* Ag1 F6 Mg2 Tl1 in P3m1, no. 156: ML-r2SCAN+rVV10 shifted to the HSE06 gap estimated E_onset − E_g 0.280 eV
* Cs3 La2 Se6 Y1 in C2/m, no. 12: ML-r2SCAN+rVV10 and r2SCAN wavenumber of the most intense infrared band 131 1/cm
* Ba2 Mg1 O7 Si2 in Cm, no. 8: ML-HSE06 estimated band gap in the presence of spin-orbit coupling 6.15 eV
* CuPd(110) on a CaMoO4(001) substrate: ML-r2SCAN+rVV10 metal–substrate distance 2.08 Å
* NaH(100) with a Fe(111) overlayer: ML-r2SCAN+rVV10 dipole-induced potential shift at the interface 2.48 eV
* Ag2 Ce1 K2 S4 in C2/m, no. 12: ML-r2SCAN+SOC conduction-band spin-splitting coefficient α 0.0000 eV Å
* Fe2 La1 O9 Ra3 in P3m1, no. 156: ML-r2SCAN+U Debye characteristic temperature 335 K
* YPd in Pnma: ML-r2SCAN Young's modulus E 79 GPa
* B2 C2 Cd1 in Pmmn, no. 59: ML-r2SCAN highest polar LO phonon frequency 1295 1/cm
* Au1 Pt2 Sc1 in I4/mmm, no. 139: ML-r2SCAN mass density 15.8 g/cc
* Ga2 O12 Pr5 in Fddd, no. 70: ML-r2SCAN electronic density of states at the Fermi level N(E_F) 0.418 per eV per atom
* Cl1 Hg2 N1 in R-3m, no. 166: ML-r2SCAN zero-point energy 38.8 meV per atom